Output of a DFT surrogate for known or invented materials

Formula	Symmetry	Functional	Largest thin-film piezoelectric coefficient e31,f [C/m²]
Mg3MnTe4	R3m	ML-r²SCAN	0.13